Surrogate-model predictions

surrogate r2SCAN+rVV10 run on YB2(10-11) on TaN(10-11) [P-6m2] finished: work of separation (WoS) = 2.93 J/m²
surrogate r2SCAN+rVV10 run on V2AlC(10-10) on V2GaC(10-10) finished: work of separation (WoS) = 5.01 J/m²
surrogate r2SCAN+rVV10 run on SnTe(100) on Cu2CdGeTe4(001) finished: work of separation (WoS) = 0.53 J/m²
surrogate r2SCAN+rVV10 run on Ir4Si5(001) on LaH2(111) finished: work of separation (WoS) = 2.49 J/m²
surrogate r2SCAN+rVV10 run on Ti2InN(0001) on Nb6C5(021) finished: work of separation (WoS) = 3.86 J/m²
surrogate r2SCAN+rVV10 run on YCu5(10-10) on LaRu2(100) finished: work of separation (WoS) = 2.87 J/m²
surrogate r2SCAN+rVV10 run on Fm-3m Au(111) on P6/mmm SrPd5(0001) finished: work of separation (WoS) = 2.85 J/m²
surrogate r2SCAN+rVV10 run on CoPt(101) on Na(110) finished: work of separation (WoS) = 1.75 J/m²
surrogate r2SCAN+rVV10 run on TbHg(110) on TaB2(10-12) finished: work of separation (WoS) = 3.07 J/m²
surrogate r2SCAN+rVV10 run on V3Sb(111) on Zn(0001) finished: work of separation (WoS) = 2.86 J/m²
surrogate r2SCAN+rVV10 run on Fd-3m LiZn(100) on I4/mcm Mo5Si3(100) finished: work of separation (WoS) = 2.82 J/m²
surrogate r2SCAN+rVV10 run on Cr3C2(101) on Ir(100) finished: work of separation (WoS) = 5.63 J/m²
surrogate r2SCAN+rVV10 run on Pm-3m ScAl3(110) on P-62m SrP(10-10) (remark: this method failed a lab check: work of separation) finished: work of separation (WoS) = 1.61 J/m²
surrogate r2SCAN+rVV10 run on ScAl3(110) on V2GaC(10-10) finished: work of separation (WoS) = 2.21 J/m²
surrogate r2SCAN+rVV10 run on MgH2(100) on Rb2Te(110) finished: work of separation (WoS) = 0.39 J/m²
surrogate r2SCAN+rVV10 run on MnF2(100) on hexagonal MoS2(0001) finished: work of separation (WoS) = 0.26 J/m²
surrogate r2SCAN+rVV10 run on Mg(10-10) on Th3Sb4(110) (remark: this method failed a lab check: work of separation) finished: work of separation (WoS) = 1.24 J/m²
surrogate r2SCAN+rVV10 run on LiRhO2(0001) on cubic GaN(111)A finished: work of separation (WoS) = 2.54 J/m²
surrogate r2SCAN+rVV10 run on P6/mmm YB2(10-11) on Pnma PtSi(100) finished: work of separation (WoS) = 2.98 J/m²
surrogate r2SCAN+rVV10 run on Pm-3m FeNi3(111) on Pnma Ni2Si(101) finished: work of separation (WoS) = 4.29 J/m²
surrogate r2SCAN+rVV10 run on ZrSi2(001) on FeRh(110) finished: work of separation (WoS) = 3.33 J/m²
surrogate r2SCAN+rVV10 run on NiSb2(010) on ScPtSb(110) (remark: this method failed a lab check: work of separation) finished: work of separation (WoS) = 1.42 J/m²
surrogate r2SCAN+rVV10 run on Bi3Se4(0001) on HfO2(010) [Pbca] (remark: this method failed a lab check: work of separation) finished: work of separation (WoS) = 0.68 J/m²
surrogate r2SCAN+rVV10 run on La(111)/FeSi-structured RhSi(110) (remark: this method has passed no lab check, and failed one on pairs that react) finished: interfacial cleavage energy = 3.09 J/m²
surrogate r2SCAN+rVV10 run on Y2C(0001) on TbVO4(100) (remark: this method failed a lab check: work of separation) finished: work of separation (WoS) = 2.55 J/m²
surrogate r2SCAN+rVV10 run on Pd(111) on HgIn(10-14) finished: work of separation (WoS) = 2.82 J/m²
surrogate r2SCAN+rVV10 run on Y3TaO7(110) on CaZnF4(112) finished: work of separation (WoS) = 2.04 J/m²
surrogate r2SCAN+rVV10 run on Mg(10-11) on NbPd3(112) finished: work of separation (WoS) = 2.89 J/m²
surrogate r2SCAN+rVV10 run on CuAl2(101) on LaScO3(001) (remark: this method failed a lab check: work of separation) finished: work of separation (WoS) = 1.57 J/m²
surrogate r2SCAN+rVV10 run on Hf(0001)/C(110) (diamond type) (remark: this method failed its lab check) finished: interfacial cleavage energy = 5.8 J/m²
surrogate r2SCAN+rVV10 run on Nb(110) on LaCuO2(11-20) (remark: this method failed a lab check: work of separation) finished: work of separation (WoS) = 1.56 J/m²
surrogate r2SCAN+rVV10 run on Fd-3m LaRu2(100) on Pm-3n Nb3Sn(110) finished: work of separation (WoS) = 4.53 J/m²